Surrogate-model predictions

monoclinic HfO2 in P21/c, first-neighbour pair formed by Sn on the Hf sublattice and the Be-on-Hf substitution by surrogate HSE06 => binding energy (positive if they attract) (Be_Hf(+2) + Sn_Hf(0) → Be_Hf–Sn_Hf(+2)) 0.38 eV